Estimated by a model fitted to DFT

ML-r²SCAN+rVV10 run on P21/c Co2Al9(101) on P-3m1 PtS2(0001) (remark: this method failed a lab check: work of separation) finished: work of separation = 1.48 J/m²
ML-r²SCAN+rVV10 run on Fm-3m TaC(100) on Pmmm KAuO2(001) (remark: this method failed a lab check: work of separation) finished: work of separation = 0.33 J/m²
ML-r²SCAN+rVV10 run on Fm-3m Ni(110) on F-43m NbRuSb(100) (remark: this method failed a lab check: work of separation) finished: work of separation = 3.06 J/m²
ML-r²SCAN+rVV10 run on P63/mmc Mg(0001) on P6/mmm NbAu2(10-11) finished: work of separation = 2.61 J/m²
ML-r²SCAN+rVV10 run on R-3c LaCuO3(11-20) on P-43m Cu3NbS4(110) (remark: this method failed a lab check: work of separation) finished: work of separation = 1.38 J/m²
ML-r²SCAN+rVV10 run on Immm Ti3B4(001) on C2/m AlNbO4(110) (remark: this method failed a lab check: work of separation) finished: work of separation = 2.05 J/m²
ML-r²SCAN+rVV10 run on In(101)/Sc2O3(110) (remark: this method failed a lab check: a work of adhesion's change between two substrates) finished: work of separation = 0.76 J/m²
ML-r²SCAN+rVV10 run on P4/mmm MnPt(101) on Fm-3m Pd(100) finished: work of separation = 3.97 J/m²
ML-r²SCAN+rVV10 run on Im-3m W(110) on F-43m SiC(100) (remark: this method failed a lab check: work of separation) finished: work of separation = 5.99 J/m²
ML-r²SCAN+rVV10 run on P42/n Hf3Ge(100) on P63/mmc Ti2AlN(0001) finished: work of separation = 3.81 J/m²
ML-r²SCAN+rVV10 run on P63/mmc PtSn(10-10) on Fm-3m Pt(111) finished: work of separation = 2.76 J/m²
ML-r²SCAN+rVV10 run on Fm-3m ScS(100) on C2/m CoGe(001) finished: work of separation = 2.54 J/m²